Machine-learning estimates, not calculations

{"compound": "Pm3̄m ZrRh₃(100) on an I4̄2d zinc tin phosphide (110) substrate", "method": "estimated r2SCAN+rVV10", "remark": "this method failed a lab check: work of separation", "work of separation [J m-2]": 3.7}
{"compound": "Fd3̄m SrPd₂(111) on a Fd3̄m dititanium carbide (111) substrate", "method": "estimated r2SCAN+rVV10", "work of separation [J m-2]": 2.8}
{"compound": "P3̄m1 tantalum hemicarbide (011̄1) on a Pnma titanium monosilicide (110) substrate", "method": "estimated r2SCAN+rVV10", "work of separation [J m-2]": 3.2}
{"compound": "Fm3̄m dirhodium phosphide (111) on a Pnma SrCaSi(100) substrate", "method": "estimated r2SCAN+rVV10", "remark": "this method failed a lab check: work of separation", "work of separation [J m-2]": 1.8}
{"compound": "Pnma Pt₃Ge₂(001) on a Fm3̄m Co₂MnSn(111) substrate", "method": "estimated r2SCAN+rVV10", "work of separation [J m-2]": 3.3}
{"compound": "I4/mcm copper dialuminide (101) on a P4/mmm iron platinum (101) substrate", "method": "estimated r2SCAN+rVV10", "work of separation [J m-2]": 3.5}
{"compound": "Cmc2₁ tungsten diphosphide (010) on a Pmmn TaNi₃(010) substrate", "method": "estimated r2SCAN+rVV10", "work of separation [J m-2]": 3.9}
{"compound": "C2/m titanium monoxide (201) on an I4/mmm Ba₂ZrO₄(001) substrate", "method": "estimated r2SCAN+rVV10", "remark": "this method failed a lab check: work of separation", "work of separation [J m-2]": 1.7}